This document contains no calculations or measurements, only machine-learned estimates of what each named method would give. Some random noise has been added.

For Si on O's site next to interstitial Zn in cubic Y2O3 (Ia-3), the E_bind for neutral defects (positive if bound) at the ML-estimated HSE06 level of theory is 3.7 eV.
Q: What is the ML-estimated HSE06 binding energy of the complex for neutral pair from neutral constituents (positive means attraction) for Na at an interstitial site neighboring Ti at an interstitial site in zinc-blende BN? A: 3.4 eV.
Next is N_O–Li_i in bixbyite indium sesquioxide, where ML-estimated HSE06 puts the binding energy of the complex for neutral defects (energy released on pairing) at 2.4 eV.
Question: For the Ag(001)/Ru-terminated RuSi(111) interface with Mg impurities at 1.0e15 cm⁻² (remark: not checked against measurements), what is the work of adhesion (energy per area to part the interface into relaxed surfaces, leaving the impurity where the energy is lower) in ML-estimated r²SCAN? Answer: 2.0 J m-2.
According to ML-estimated HSE06, the association energy (> 0 is attractive) for neutral defects for Zn on Ge's site next to interstitial vanadium in zinc-blende SiGe (F-43m, an ordered alloy) equals 1.5 eV.
The entry for the F_{O}–Se_{O} complex in bromellite (BeO) records the ML-estimated HSE06 binding energy of the complex for neutral defects (isolated defects minus complex) as 0.08 eV.
Applied to Ca on Sn's site next to Ti on Sn's site in rutile SnO2 (P42/mnm), ML-estimated HSE06 gives the binding energy Eb (neutral pair from neutral constituents, positive if bound) as 0.3 eV.
Density functional theory with ML-estimated r²SCAN puts the best-site segregation energy for an interface between TaC and Si(110) containing one C atom in place of a host Si atom (remark: an idealized interface) at about -1.8 eV.
The short answer is that the ML-estimated HSE06 binding energy of the complex (positive means attraction) for neutral defects for a Co interstitial defect adjacent to a F interstitial defect in bixbyite indium oxide is 3.5 eV.
With ML-estimated HSE06, the association energy for neutral pair from neutral constituents (> 0 is attractive) for Au on Al's site next to interstitial Ru in theta-Al2O3 (C2/m) is about 5.5 eV.
The short answer is that the ML-estimated HSE06 binding energy Eb for neutral defects (> 0 is attractive) for a nickel–carbon defect pair (Ni_{N}–C_{N}) in sinoite (Si₂N₂O) is 1.3 eV.
In the case of the Mn-Ga pair (Mn_i–Ga_Ge) in diamond-cubic germanium, the pairing energy (energy cost of separating the pair) for neutral defects from ML-estimated HSE06 is 1.20 eV.
Density functional theory with ML-estimated HSE06 puts the incremental binding energy (separate cluster and interstitial minus the combined complex, all neutral) for germanium containing interstitial W attached to a vacant site bordered by one Ga in substitutional positions at 2.94 eV.
According to ML-estimated r²SCAN, the relaxed work of separation for a layer of Nb(110) on a substrate of MgTiO3(10-14) with 0.89 ML of S sandwiched between them (remark: not checked against measurements) equals 0.5 J m-2.
Question: For the hafnium-gold pair (Hf_Ge–Au_i) in zinc-blende Si0.5Ge0.5 (F-43m, No. 216, an ordered alloy), what is the association energy for neutral defects (positive means attraction) in ML-estimated HSE06? Answer: about 2.77 eV.
Question: For the Co_Si–Ti_i complex in diamond cubic elemental silicon (Fd-3m), what is the binding energy (energy released on pairing) for neutral defects in ML-estimated HSE06? Answer: about 2.34 eV.
The ML-estimated HSE06 value of the pairing energy for neutral defects (positive if bound) for the Be_Si–N_Si pair in Si-I is 1.7 eV.
When Ga occupying one Ge site at the interface that Ge(001) forms with Lu3Si5 (remark: an idealized interface) is treated with ML-estimated r²SCAN, the segregation energy (dopant energy at the best interface site minus that inside the semiconductor) is -0.9 eV.
